Estimates, from a fitted model

Columns: ML-estimated band gap [electron-volts]; ML-estimated melting point [K]; ML-estimated Young's modulus [GPa]
tetragonal AgGa₀.₆₇Al₀.₃₃Se₂ (space group I4̄2d): 2.06 1100 49
Ga₁₀Zn₂Ba₃Ge₃S₂₆: 3.32 1300 62
Nd₁.₇Sc₀.₃O₃: 5.01 2400 160
HfBaSiO₅: 6.05 2200 140
CuGa₀.₉₉In₀.₀₁Se₂: 1.65 1300 77
Cu₄Fe₂BaO₇: 1.51 1400 100
Cl₃O₆Pr₃S: 5.38 1500 80
Ga₁.₄₃Sb₀.₅₇Se₀.₀₃: 0.63 590 71
CsGeB₃S₇: 3.01 970 36
ZnLu₂S₄: 2.75 1800 80
CsCo₀.₀₅Cu₀.₉₅F₃: 3.27 950 38
SiSr₂Se₂O₂: 3.57 1500 67
RbI₃: 1.69 520 10
Fe₄TmP₁₂: 0.23 1600 280
OsF₄: 1.50 590 43
Ca3AlAs3: 1.43 1600 78